At the ML-HSE06 + SOC level, In0.1875Ga0.8125As0.25Sb0.75/InAs0.875Sb0.125 on InAs0.3125P0.6875(110) (remark: this method failed a lab check) shows a valence-band edge of In₀.₁₈₇₅Ga₀.₈₁₂₅As₀.₂₅Sb₀.₇₅ above that of InAs₀.₈₇₅Sb₀.₁₂₅ of 0.34 eV.